At the ML-DFT (r2SCAN) level, AgAuF4 (I4/mcm) shows a ∂E_g/∂p of -77 meV/GPa.